# Machine-learning estimates for real and hypothetical materials (not first-principles results)

When TiGaSAu (I-4m2) is calculated with ML-r2SCAN meta-GGA, the ε2^inter(1 eV) is 28.1.